Neither calculated nor measured, every value below is a machine-learned model's estimate of what the named method would find. Some random noise has been added.

Turning to a single Fe interstitial held at a complex of one vacancy and three Al on adjoining lattice sites in silicon (remark: all defects neutral), the ML-predicted HSE06 binding energy of the added interstitial amounts to about 2.5 eV.
Method: ML-predicted HSE06; property: cluster binding energy (isolated neutral vacancy and dopants minus the neutral cluster); structure: the dopant-decorated vacancy AlTeV in germanium; value: about 3.27 eV.
Next is the 1NN complex of the F interstitial with an extra Pd atom between lattice sites in silicon (remark: all defects neutral), where ML-predicted HSE06 puts the pair binding energy at about 0.66 eV.
In the ML-predicted HSE06 description of the Pd_i defect added to the Mg4V complex in silicon (remark: all defects neutral), the incremental interstitial binding energy is about 2.75 eV.
The ML-predicted HSE06 result for the stepwise interstitial binding energy of the Zr interstitial bound to a vacancy whose nearest neighbours include four Te in germanium (remark: all defects neutral) is 1.1 eV.
The binding energy (energy released when two neutral defects form a neutral pair) for a substitutional S atom immediately neighbouring the Ti-on-Ge substitution in Ge (Fd-3m), according to ML-predicted HSE06, is 1.5 eV.
Question: For an extra Zn atom between lattice sites held at a vacancy with four N on neighbouring lattice sites in Ge (Fd-3m) (remark: all defects neutral), what is the stepwise interstitial binding energy in ML-predicted HSE06? Answer: 1.80 eV.
Question: For a complex of an interstitial Au atom and Sn on the Si sublattice at nearest-neighbour separation in SiGe, what is the neutral-state binding energy in ML-predicted HSE06? Answer: about 0.2 eV.
